# Output of a DFT surrogate (not simulated directly)

ML-r2SCAN+rVV10 run on I-42d CuPN2(100) on P4/mmm TlAlF4(001) (remark: this method failed a lab check) finished: W_sep = 0.36 J/m^2
ML-PBEsol run on Hf₃TiGa₂Ag₄(111̄) slab (space group #12) finished: work function = 4.07 eV
ML-r2SCAN with HSE06 band edges run on Mg2ZnCdSe4 (space group Fmmm), Cu on Cd's site, in the growth that favours it most (remark: further charges may be stable) finished: defect formation enthalpy with the Fermi energy at midgap = 0.36 eV
ML-r2SCAN+rVV10 run on monolayer ZrS3 on ZrSiTe finished: unrelaxed W_sep = 0.28 J/m^2